These calculated values have been blurred a little, so none is exact.

With exchange and correlation described by approximate r2SCAN, the W_sep (unrelaxed) for the largely disordered Ba/amorphous ZrO₂ interface, interfacial oxygen 2 nm⁻² (remark: a learned potential made the glass) is about 2.91 J m-2.
Within approximate r2SCAN, the W_sep (unrelaxed) for largely disordered MoTl on amorphous HfSiO4 with 2 O/nm² between them (remark: a learned potential made the glass) comes to 1.25 J m-2.
[approximate r2SCAN] The W_sep (unrelaxed) for the Fe₃Hf/amorphous HfO₂ interface (remark: a learned potential made the glass) is about 3.32 J m-2.
Approximate r2SCAN predicts the W_sep (unrelaxed) for the crystalline NbRe/amorphous HfO₂ interface, interfacial oxygen 4.5 nm⁻² (remark: a learned potential made the glass) to be about 3.09 J m-2.
For the W_sep (unrelaxed) for the Mg₃W/amorphous HfO₂ interface (remark: a learned potential made the glass), the approximate r2SCAN value is about 1.9 J m-2.
Using approximate r2SCAN, we find that the W_sep (unrelaxed) for the V₃Pt/amorphous HfSiO₄ interface (remark: a learned potential made the glass) is about 1.94 J m-2.
In this work, the W_sep (unrelaxed) for the TaSi₃/amorphous ZrO₂ interface (remark: a learned potential made the glass) at the approximate r2SCAN level is about 2.26 J m-2.
For a system consisting of the Mo₃Co/amorphous SiO₂ interface (remark: a learned potential made the glass), the approximate r2SCAN W_sep (unrelaxed) is 2.1 J m-2.
Modelling the Sn(100)/WSSe monolayer (Se side down) junction with approximate r2SCAN+rVV10, one finds that the Wad (unrelaxed) is about 0.27 J m-2.
The approximate r2SCAN prediction for the W_sep (unrelaxed) of the crystalline Ir/amorphous HfO₂ interface (remark: a learned potential made the glass) is about 0.86 J m-2.
With the approximate r2SCAN functional, the W_sep (unrelaxed) for the crystalline MoZrN₂/amorphous ZrO₂ interface, interfacial oxygen 7 nm⁻² (remark: a learned potential made the glass) works out to about 4.91 J m-2.
Q: What is the approximate r2SCAN W_sep (unrelaxed) for crystalline Zr3Hf on amorphous HfO2 with 4.5 O/nm² between them (remark: a learned potential made the glass)? A: about 3.7 J m-2.
The predicted W_sep (unrelaxed) for crystalline Y on amorphous HfO2 with 4.5 O/nm² between them (remark: a learned potential made the glass), using approximate r2SCAN, is about 4.30 J m-2.
The value we adopt for the approximate r2SCAN W_sep (unrelaxed) of the crystalline Ti₃WC₄/amorphous Al₂O₃ interface, interfacial oxygen 2 nm⁻² (remark: a learned potential made the glass) is about 2.0 J m-2.
